These calculated values have been blurred a little, so none is exact

According to approximate r2SCAN, B(i) in charge state +1 in SiGe, ordered as zinc blende (the real alloy is random) has a migration barrier (in all three dimensions) of 0.67 eV. According to approximate HSE06, a single Hf atom replacing Al immediately neighbouring a vacant O site in θ-Al2O3 has a +1/0 level, VBM-referenced of 4.54 eV. According to approximate r2SCAN, diffusing Ta interstitials with charge +2 in InGaAs2 (P-4m2) (ordered zinc-blende, unpaired electrons: 1) (remark: The search reached its limit of time before it had tried every likely hop, so a lower path is likelier than usual) has a migration barrier (within the (0 0 1) plane) of 1.15 eV. At the approximate HSE06 level, a complex of Hf at a Si site and a P atom occupying a Si site in β-Si3N4 (P63/m) shows a -1/-3 level, VBM-referenced of 4.14 eV. According to approximate HSE06, C on Si's site next to interstitial Cl in diamond cubic Si (Fd-3m) has a binding energy of the pair in charge state -1 of 0.58 eV. At the approximate HSE06 level, Al on Zr's site next to a vacancy of O in HfZrO4 (Pc) (an ordered alloy) shows an association energy for Al_Zr(-1) + v_O(-2) → Al_Zr–v_O(-3) of 0.08 eV. According to approximate HSE06, Mg on Zr's site next to Nb on Zr's site in monoclinic ZrO2 (P21/c) (remark: the host may rearrange around Mg_Zr–Nb_Zr(+2); the host may rearrange around Mg_Zr(+1)) has a pair binding energy (Mg_Zr(+1) + Nb_Zr(+1) → Mg_Zr–Nb_Zr(+2)) of -0.01 eV. According to approximate HSE06, the -3 state of In(La) diffusing via V(La) in La2O3 (P-3m1) (hexagonal) has a migration barrier (within the (0 0 1) plane) of 1.8 eV. At the approximate r2SCAN level, the interstitial Zr atom in the +2 charge state in ZnS (zinc-blende) shows a migration enthalpy (in all three dimensions) of 0.85 eV. At the approximate HSE06 level, a complex of F at an O site and the Mg vacancy in rock-salt MgO shows a binding energy evaluated at the valence band's top of 0.18 eV. According to approximate HSE06, Nb on Ti's site next to Sc on Ti's site in tetragonal SrTiO3 (I4/mcm) (remark: sensitive to the host's soft mode; the perfect host can distort, which the reference lacks) has a binding energy with the Fermi level at mid-gap of 0.05 eV. According to approximate HSE06, the nearest-neighbour configuration of C substituting for Si and Ga substituting for Si in 4H-SiC (P63mc) has a neutral binding energy of 0.9 eV.